Surrogate-model predictions

Q: What does surrogate HSE06 give for the 1NN complex of Pt at a site normally held by Si with Au substituting for Si in diamond cubic Si?
A: The binding energy of the neutral pair is 1.48 eV.

Task: estimate the surrogate HSE06 result for the 1NN complex of the Si_Zn substitutional defect with a single Na interstitial in zinc-blende ZnSe (remark: shallow levels aren't counted).
Answer: transition level above valence band (+3/+1) 1.5 eV